These calculated values have been blurred a little, so none is exact

The In_Hf-Cu_i pair in monoclinic HfO2 was studied in approximate HSE06, where its transition level above valence band (+2/+1) equals 0.7 eV.